At the ML-r2SCAN level, orthorhombic CoK2Se2 (Immm, No. 71) (calculated at 300 K) shows a median lifetime of heat-carrying phonons of 6.5 ps.
According to ML-r2SCAN, BiPdSbO6 (P-31c) (at 300 K) has a median lifetime of heat-carrying phonons of 12.7 ps.